Estimates, from a fitted model

For each compound: ML-estimated band gap [eV]; ML-estimated hardness [gigapascals]; ML-estimated Debye temperature [kelvin]; ML-estimated Young modulus [GPa]; ML-estimated enthalpy of formation [eV/atom]
ReP₀.₉V₀.₁OCl₈ | 1.8 1.4 147 14.4 -0.96
Ga₀.₄In₃.₆Bi₃S₁₀ | 1.5 1.6 215 52 -0.55
LiPr0.98Nd0.02O2 | 4.8 5.8 413 136 -3.10
Ba₀.₉₂Zn₀.₀₈CeCuS₃ | 1.9 2.6 268 74 -1.92
Br₀.₄₅I₀.₅₅ | 1.5 0.52 102 12.1 -0.11
In₀.₃Ga₂.₇AgTe₅ | 1.1 2.1 189 46.6 -0.39
MnZn(AlN2)2 | 2.1 13 631 221 -0.97
Pd₃AsO₅F | 1.9 5.4 300 86 -1.06